Machine-learning estimates, not calculations

Formula	Theory	Work of separation [J/m²]
P63/mmc MnAs(10-10) on Cmcm HfGe2(001)	estimated r²SCAN+rVV10	1.48